Approximate values: calculated results with some random noise added.

Within approximate HSE06 with spin–orbit coupling, the segregation energy from the bulk for a-Ni0.50Si0.50/Si interface model 3 with S_Si in plane 1 (site 1, 4 Si in the first shell) comes to about -1.83 eV.
The top of the highest hop in which the guest moves for Cu migration by the vacancy mechanism in CoSi2 (Fm-3m, fluorite-type, on Co's site, paired with a vacancy of Co), according to approximate r2SCAN meta-GGA, is 2.5 eV.
Turning to the 2D heterostructure PdS2/ZrS2 (remark: this method failed a lab check: barrier for holes), the approximate r²SCAN+rVV10 with HSE06 band edges hole barrier from the lower sheet into the upper amounts to -0.47 eV.
In approximate r2SCAN meta-GGA, the metastable transition level above valence band (-2/-3) associated with Ca(Hf)-Mg(Hf) in m-HfO2 (remark: the host may rearrange around Ca_Hf–Mg_Hf(-2)) is about 1.26 eV.
What does approximate r2SCAN meta-GGA give for the migration barrier (in all three dimensions) of Al-vacancy-assisted migration of Al-site Ru in Al? about 2.20 eV.
This section concerns β-Ga2O3/β-Al1.25In0.5Ga0.25O3, coherently strained to (001)-oriented β-Ga2O3, whose electron barrier from the first layer into the second in approximate dielectric-dependent hybrid with spin–orbit coupling is 0.41 eV.
The approximate r²SCAN (VASP, relaxed, spin orbit: False) functional places the shift of the electron barrier for the antimony dopant replacing germanium at site 3 of atomic plane 4 (coordinated by 2 Ge and 2 Si) at the interface between Si0.5Ge0.5 and amorphous Ti0.50(Si,Ge)0.50, sample 10 at about -0.63 eV.
Q: What is the approximate r2SCAN meta-GGA transition level above valence band (-3/-5) for F(O)-v(Hf) in HfO2 (Pca21, #29) (remark: F_O–v_Hf(-5) may not be converged; F_O–v_Hf can rearrange into a lower defect)? A: 5.23 eV.
The entry for Se solute in Au at 850 K records the approximate r2SCAN meta-GGA segregation energy at the deepest site as about -0.7 eV.
The approximate HSE06 hybrid DFT prediction for the binding energy (positive if they attract) (Fermi level at the conduction band's bottom) of La on Ca's site next to a vacancy of Ca in CaF2 (Fm-3m) (remark: the host may rearrange around La_Ca(-2); some electrons of La_Ca(-2) may be the host's own; a lower state of La_Ca(-2) may be missing) is -0.9 eV.
This section concerns Ta(i) diffusion in 4H-SiC (P63mc, #186, net charge 0, unpaired electrons: 1), whose migration barrier (within the (0 0 1) plane) in approximate HSE06 hybrid DFT is 1.75 eV.
In this work, the hole barrier from the first layer into the second for PbSnO3/CaZrO3 on SrSn0.5Ti0.5O3(001) at the approximate dielectric-dependent hybrid with spin–orbit coupling level is about 0.92 eV.
Note that the approximate HSE06 hybrid DFT binding energy (positive if they attract) (between neutral defects) for As(C)-v(C) in C (Fd-3m, #227) is about 10.62 eV.
The table lists the approximate r2SCAN meta-GGA binding energy (positive if they attract) (Ca_Al(0) + Ti_Al(+1) → Ca_Al–Ti_Al(+1)) for Ca on Al's site next to Ti on Al's site in α-Al2O3 (R-3c) as about 0.96 eV.
